Estimated by a model fitted to DFT

ML-r²SCAN+rVV10 gives tetragonal Nb₃Si₂(100) on top of tetragonal HfH₂(101) a work of separation of 2.84 J/m².

ML-r²SCAN+rVV10 predicts that P-62m TaN(11-20) on P42/mnm TiO2(100) (remark: this method failed a lab check: work of separation) has a work of separation of 2.05 J/m².

ML-r²SCAN+rVV10 gives Pm-3m SrTiO3(110) on P-4m2 InGaP2(112) [zincblende (110)] a work of separation of 1.22 J/m².

ML-r²SCAN+rVV10 predicts that orthorhombic Pd₂B(101) on top of rhombohedral MoB₂(011̄2) has a work of separation of 3.4 J/m².

ML-r²SCAN+rVV10 predicts that tetragonal BaNb₄O₆(001) on top of tetragonal CdSnP₂(100) (remark: this method failed a lab check: work of separation) has a work of separation of 0.75 J/m².

ML-r²SCAN+rVV10 gives Pm-3m TbMg(110) on R-3m SmSI(0001) (remark: this method failed a lab check: work of separation) a work of separation of 0.73 J/m².

ML-r²SCAN+rVV10 gives Pm-3m ScAl3(111) on Pm-3m FeNi3(111) a work of separation of 3.8 J/m².

ML-r²SCAN+rVV10 predicts that orthorhombic Ti₂Se(100) on top of cubic Fe₃Al(111) has a work of separation of 3.46 J/m².

ML-r²SCAN+rVV10 predicts that the Zn(0001)/ZnF₂(100) interface (remark: this method has passed no lab check, and failed one on pairs that react) has a work of separation of 0.32 J/m².

ML-r²SCAN+rVV10 gives the Ir(001)/NiGe(011) interface (remark: this method has passed no lab check, and failed one on pairs that react) a work of separation of 3.81 J/m².

ML-r²SCAN+rVV10 gives cubic Co₂FeAl(111) on top of orthorhombic OsP₂(010) (remark: this method failed a lab check: work of separation) a work of separation of 3.51 J/m².

ML-r²SCAN+rVV10 predicts that cubic La(111) on top of hexagonal AlN(0001)A (remark: this method failed a lab check: work of separation) has a work of separation of 3.21 J/m².

ML-r²SCAN+rVV10 predicts that Fm-3m Al(100) on Cmcm Zr3AlN(001) has a work of separation of 2.8 J/m².

ML-r²SCAN+rVV10 predicts that cubic Rh(100) on top of tetragonal ZrS(001) has a work of separation of 2.73 J/m².

ML-r²SCAN+rVV10 predicts that monoclinic In₂Si₂O₇(010) on top of tetragonal SnO₂(100) has a work of separation of 0.95 J/m².

ML-r²SCAN+rVV10 predicts that tetragonal TaMoN(001) on top of cubic PrMg(100) has a work of separation of 1.94 J/m².